Surrogate-model predictions

Task: estimate the surrogate HSE result for a silicon–silicon defect pair (Si_Zn–Si_Zn) in zincblende zinc selenide [No. 216].
Answer: pairing energy (isolated defects minus complex) for (Si_Zn-Si_Zn)⁺⁴ from Si_Zn⁺² + Si_Zn⁺² -1.38 eV

Q: What does estimated HSE give for a barium–fluorine defect pair (Ba_Si–F_O) in sinoite (disilicon dinitride oxide)?
A: The pairing energy (isolated defects minus complex) for E_F = E_v + E_g/2 is 3.47 eV.

Task: estimate the ML-predicted HSE result for a scandium–yttrium defect pair (Sc_Ga–Y_In) in monoclinic InGaZnO4 (IGZO) [No. 10] (alloy with ordered site occupancy).
Answer: pairing energy (isolated defects minus complex) for p-type limit, E_F = E_v 0.06 eV

Q: What does ML-predicted HSE give for an indium–silicon defect pair (In_Zn–Si_Zn) in zincblende zinc telluride?
A: The pairing energy (isolated defects minus complex) for neutral pair from neutral constituents is 0.51 eV.

Task: estimate the ML-predicted HSE result for a gallium–zirconium defect pair (Ga_P–Zr_Ga) in zincblende gallium phosphide.
Answer: pairing energy (isolated defects minus complex) for (Ga_P-Zr_Ga)⁺¹ from Ga_P⁰ + Zr_Ga⁺¹ 0.47 eV

Q: What does ML-predicted HSE give for Be on Ga's site next to interstitial C in β-Ga2O3 [C2/m]?
A: The pairing energy (isolated defects minus complex) for (Be_Ga-C_i)⁻¹ from Be_Ga⁻¹ + C_i⁰ is 0.6 eV.

Q: What does ML-estimated HSE give for interstitial rhenium diffusion in cubic ordered Si0.5Ge0.5 [No. 216] (ordered zinc-blende, neutral)?
A: The migration barrier is 1.44 eV.

Q: What does surrogate r²SCAN give for interstitial tungsten diffusion in monoclinic Al2O3 (alumina) [No. 12] (θ-phase, neutral)?
A: The migration barrier is 0.77 eV.

Task: estimate the estimated HSE result for a silver–silver defect pair (Ag_Si–Ag_Si) in diamond cubic silicon.
Answer: pairing energy (isolated defects minus complex) for neutral pair from neutral constituents 1.71 eV

Task: estimate the ML-predicted HSE result for a copper–hydrogen defect pair (Cu_i–H_i) in 4H-silicon carbide.
Answer: pairing energy (isolated defects minus complex) for (Cu_i-H_i)⁺² from Cu_i⁺¹ + H_i⁺¹ -0.07 eV

Task: estimate the ML-predicted HSE result for a carbon–phosphorus defect pair (C_O–P_O) in rutile germanium dioxide [No. 136].
Answer: pairing energy (isolated defects minus complex) for (C_O-P_O)⁺⁵ from C_O⁺⁴ + P_O⁺¹ 2.7 eV

Q: What does estimated HSE give for a fluorine–chlorine defect pair (F_O–Cl_i) in hexagonal lanthanum oxide [No. 164]?
A: The pairing energy (isolated defects minus complex) for (F_O-Cl_i)⁺² from F_O⁺¹ + Cl_i⁺¹ is 0.02 eV.